Approximate values: calculated results with some random noise added.

Going by approximate r2SCAN, the unrelaxed W_sep for a CaIn/amorphous SiO2 stack (remark: a learned potential made the glass) should be about 2.3 J/m2.
Approximate r2SCAN+rVV10 with HSE06 band edges CBO (CdI2 − Bi2Te2S) for a CdI2/Bi2Te2S heterobilayer: 1.47 eV.
The approximate r2SCAN value of the ΔE (substituting for Ge in Si0.75Ge0.25 atomic layer 2, relative to the main interface site) for Br (interstitial) at the boundary between the Si0.75Ge0.25 layer and the underlying Si(110) (1.19·10¹⁴ at./cm²) (remark: another sort of site lies lower; the alloy is an ordered stand-in) is about -0.32 eV.
The CBO (BiOCl − GeH) obtained with approximate r2SCAN+rVV10 with HSE06 band edges for a BiOCl/GeH heterobilayer is about -1.68 eV.
Approximate r2SCAN predicts the minimum energy found with respect to the nearest pair for charge +2 and defect–defect distance 3.85 Å for the tellurium-germanium pair (TeSi–GeSi) in silicon (Si) to be 0.2 eV.
Within approximate r2SCAN+rVV10 with HSE06 band edges, the CBO (SbI3 − MoTe2) for a SbI3/MoTe2 heterobilayer comes to -0.69 eV.
If approximate HSE06 is used for the zirconium-tin pair (ZrIn–SnIn) in c-indium(III) oxide, the resulting E_bind for (Sn_{In}–Zr_{In})^•• from Sn_{In}^• + Zr_{In}^• (energy released on pairing) is -0.3 eV.
We report the approximate r2SCAN segregation energy at the most favorable site for a solid solution of gallium in iridium at a temperature of 400 K as -0.86 eV.
At the approximate r2SCAN with HSE06 band edges level, the barrier height Φ_Bn for Ta2Ni on AlGaAs2(001) (remark: this method failed its lab check) is about 1.15 eV.
We consider In for Si in the film (site 8, with 8 Ti and 1 Si as neighbours) at a contact of amorphous Ti0.62Si0.38 on Si, sample 2, for which the approximate r2SCAN (VASP, relaxed, spin orbit: False) electron SBH shift is 0.00 eV.
System: silver-vacancy-assisted migration of silver-site magnesium in elemental silver (Ag); functional: approximate r2SCAN; maximum saddle-point energy of jumps in which the solute moves: 0.39 eV.
Applied to a solid solution of nitrogen in platinum at a temperature of 800 K, approximate r2SCAN gives the segregation energy at the most favorable site as -1.0 eV.
Using approximate r2SCAN with HSE06 band edges, we find that the barrier height Φ_Bn for the Ti3Rh5/AlGaN2(0001) metal-semiconductor junction (remark: this method failed its lab check) is about 1.97 eV.
For iron diffusing interstitially in yttrium trifluoride (YF3) (#62, orthorhombic, neutral charge state, unpaired electrons: 2) (remark: The lowest form's or the saddle's largest moves, in the smaller cell and then in HSE06, add up to over 0.8 Å, so HSE06's value is less sure), approximate r2SCAN gives the upper bound on the 3D migration barrier as 1.35 eV.
With approximate HSE06, the E_bind for Fermi energy at the conduction band edge (energy released on pairing) for the vacancy-germanium pair (VO–GeSi) in quartz (silicon dioxide) (#154) (remark: the host may rearrange around Ge_Si–v_O(-2)) is 2.56 eV.
